Machine-learning estimates, not calculations

Task: estimate the ML-estimated HSE06 result for interstitial Li beside a Cu_i interstitial in polar orthorhombic HfO2.
Answer: binding energy for Cu_i(+3) + Li_i(+1) → Cu_i–Li_i(+4) -0.24 eV

Task: estimate the ML-predicted HSE06 result for Ga at a site normally held by Si and one Mn atom in an interstitial position side by side in 4H-SiC (remark: shallow levels aren't counted).
Answer: 0/-1 level below the conduction band minimum 0.47 eV

Task: estimate the estimated HSE06 result for the 0 state of mobile interstitial Ru in GaN (wurtzite).
Answer: migration energy 1.25 eV

Q: What does surrogate HSE06 give for the 0 state of mobile interstitial Ar in ZrO2 (tetragonal)?
A: The migration barrier is 1.26 eV.